Compound	Symmetry	Functional	Electron band mass [m_0]
HgCdS2	I-42d	ML-HSE06 with spin-orbit coupling where it matters, over all directions	0.103
NpLiNaF6	P-31c	ML-r²SCAN	48
Ba3Mn3Cd2Hg4H24	P212121	ML-r²SCAN	1.26
CuRu2O10Nb2	P21/c	ML-r2SCAN+U	3.3
UAgSbO6	P21/c	ML-r²SCAN	21.4
Bi2Sn5Cr3O10	Fdd2	ML-r2SCAN, without spin-orbit coupling, over all directions	0.45
KCuMnCl6	C2	ML-r2SCAN+U+rVV10	12.3
Al2H8Mn2N2Se2	P21	ML-r2SCAN+rVV10	1.68